Predictions of a model fitted to DFT for real and hypothetical materials (not simulated directly):

Task: estimate the ML-r²SCAN+rVV10 result for an AgMg(110) coating on TiO$_{2}$(110) (rutile structure) (remark: this method failed a lab check).
Answer: ideal work of separation 1.73 J/m2

Q: What does ML-r²SCAN+rVV10 with HSE06 band edges give for a film of cubic ThN(100) on monoclinic HfO$_{2}$(10$\bar{1}$) (remark: this method failed a lab check)?
A: The Schottky barrier height for electrons is 1.02 eV.

Task: estimate the ML-r²SCAN and HSE06 result for Sr$_{8}$Zn$_{3}$CuTe$_{4}$O$_{24}$ (No. 2).
Answer: ε$_{s}$ 17.0

Task: estimate the ML-r²SCAN0 result for Y$_{11}$AlF$_{36}$ (No. 21).
Answer: predicted band gap E$_{g}$ 7.71 eV

Q: What does ML-HSE06 hybrid DFT give for the (11$\bar{2}$0) SrMg$_{2}$Sc$_{2}$As$_{2}$PdO$_{13}$ surface (No. 193) (from the bulk band edges)?
A: The VBM depth below vacuum is 7.44 eV.

Task: estimate the ML-r²SCAN with HSE06's shift result for La$_{19.8}$Si$_{16.8}$O$_{63.4}$ glass (remark: a learned potential made the glass; this method failed a lab check).
Answer: predicted optical band gap E$_{g}$ from the Tauc plot 6.12 eV

Q: What does ML-r2SCAN meta-GGA give for ScMn$_{7}$Nb$_{2}$Ge$_{12}$ (No. 65)?
A: The predicted band gap E$_{g}$ is 0.00 eV.

Task: estimate the ML-r2SCAN meta-GGA result for the (110) ordered CuAlSe$_{1.5}$S$_{0.5}$ surface (No. 5) (from the bulk band edges).
Answer: VBM depth below vacuum 5.36 eV

Task: estimate the ML model of a dielectric-dependent hybrid with spin–orbit coupling result for PbZr0.25Hf0.75O3/PbSnO3 on BaSnO3(001) (remark: this method failed a lab check).
Answer: ΔE$_{c}$ (second layer relative to the first layer) -0.74 eV

Q: What does ML-r²SCAN with HSE06 band edges give for an antimony substitutional on tellurium (Sb$_{\mathrm{Te}}$) in ordered CdTe$_{0.25}$Se$_{0.75}$ (No. 121) (at the allowed chemical potentials that minimize its formation energy) (remark: further charges may be stable)?
A: The formation energy for E$_{F}$ in the middle of the band gap is 0.94 eV.

Q: What does ML-r²SCAN with HSE06 band edges give for Sc2Pt on ZnS(001) (remark: this method failed a lab check)?
A: The Schottky barrier height for electrons is 0.88 eV.

Task: estimate the ML-r²SCAN with hybrid band edges result for amorphous Dy2O3 on Si3Ge (remark: a learned potential made the glass; this method failed a lab check; 4f levels left out).
Answer: electron barrier height 1.71 eV

Task: estimate the ML-HSE06 with spin–orbit coupling result for the junction between In$_{0.9375}$Al$_{0.0625}$As$_{0.5}$P$_{0.5}$ and InAsP (P fraction 0.8125) grown on InP(001) (remark: this method failed a lab check).
Answer: ΔE$_{v}$ (first layer relative to the second layer) 0.14 eV

Q: What does ML-r²SCAN+rVV10 with HSE06 band edges give for Fm-3m ThO2(110) on P42/mbc SeO2(100)?
A: The ΔE$_{v}$ (film relative to the substrate) is 2.77 eV.

Q: What does ML-r2SCAN meta-GGA give for the (151) MgMnB$_{4}$ surface (No. 65)?
A: The surface energy per unit area is 2.39 J/m2.

Task: estimate the ML-HSE06 hybrid DFT result for Pd on Ta's site in BaTa2BeO7 (Immm) (remark: further charges may be stable).
Answer: (+1/0) level relative to the valence band maximum 0.64 eV